Surrogate-model predictions

1. TaN-ended ε-TaN-structured TaN(11−21) covered by Al(111): surrogate r2SCAN+rVV10 (remark: this method has passed no lab check, and failed one on pairs that react) work of separation W_sep 2.5 J/m2
2. P4/mmm FePd(101) on P21 Te2O5(100): surrogate r2SCAN+rVV10 (remark: this method failed a lab check: work of separation) work of separation W_sep 2.78 J/m2
3. orthorhombic YScO3(001) on orthorhombic MgB7(010): surrogate r2SCAN+rVV10 work of separation W_sep 1.8 J/m2
4. tetragonal Nb3Si2(100) on cubic YIr2(100): surrogate r2SCAN+rVV10 work of separation W_sep 4.33 J/m2